Neural-network predictions for known or invented materials (not calculations):

[ML-DFT-r2SCAN] CsLiSe (P4/nmm): electron polaron binding energy Ep = 48 meV
[ML-DFT-r2SCAN] triclinic H12C9N7ClO8 (P-1): electron polaron binding energy Ep = 215 meV
[ML-DFT-r2SCAN] tetragonal Na2BaP4O12 (P4/nbm): electron polaron binding energy Ep = 175 meV
[ML-DFT-r2SCAN] triclinic Hf3Cu2HgAs4P2O24 (P-1): electron polaron binding energy Ep = 282 meV
[ML-DFT-r2SCAN] orthorhombic Ba2BiAlTe3Se2 (Cmc21): electron polaron binding energy Ep = 31 meV
[ML-DFT-r2SCAN] tetragonal Li3GaSi2PbS8 (I-4): electron polaron binding energy Ep = 94 meV
[ML-DFT-r2SCAN] monoclinic Be2Ti2As3P (C2): electron polaron binding energy Ep = 10 meV
[ML-DFT-r2SCAN] monoclinic LiInMo2O8 (C2/c): electron polaron binding energy Ep = 308 meV
[ML-DFT-r2SCAN] monoclinic Sr5B4S10F2 (C2/c): electron polaron binding energy Ep = 150 meV
[ML-r2SCAN+rVV10 and r2SCAN] Rb2Na2Ce2AsCl17 (P1): electron polaron binding energy Ep = 201 meV
[ML-r2SCAN+rVV10 and r2SCAN] tetragonal K3MgIn4Br9 (I4/m): electron polaron binding energy Ep = 78 meV
[ML-DFT-r2SCAN] monoclinic SrMg2CdP4 (P21): electron polaron binding energy Ep = 24 meV
[ML-DFT-r2SCAN] Sr4Se3S (P-43m): electron polaron binding energy Ep = 48 meV
[ML-DFT-r2SCAN] triclinic CaGa2Si2O8 (P-1): electron polaron binding energy Ep = 156 meV
[ML-DFT-r2SCAN] tetragonal BeZnS2 (P-4m2): electron polaron binding energy Ep = 37 meV
[ML-r2SCAN+rVV10 and r2SCAN] rhombohedral AuAlP2Se6 (R3): electron polaron binding energy Ep = 8 meV
[ML-DFT-r2SCAN] tetragonal Ag2CdP4O12 (P4/nbm): electron polaron binding energy Ep = 136 meV
[ML-DFT-r2SCAN] triclinic Ba2Ga4SiGeO12 (P1): electron polaron binding energy Ep = 122 meV
[ML-DFT-r2SCAN] Cr3GaCoO12 (P-1): electron polaron binding energy Ep = 239 meV
[ML-DFT-r2SCAN] triclinic Tl2ZnB2O5 (P-1): electron polaron binding energy Ep = 119 meV
[ML-r2SCAN+rVV10 and r2SCAN] hexagonal Sr5As3H (P63/mcm): electron polaron binding energy Ep = 53 meV
[ML-DFT-r2SCAN] orthorhombic Ba(OCCl)I (Pnma): electron polaron binding energy Ep = 170 meV
[ML-DFT-r2SCAN] tetragonal Sr6(BP4O16)(PO4) (I-4c2): electron polaron binding energy Ep = 185 meV
[ML-DFT-r2SCAN] monoclinic Na3UV2S6 (C2/m): electron polaron binding energy Ep = 69 meV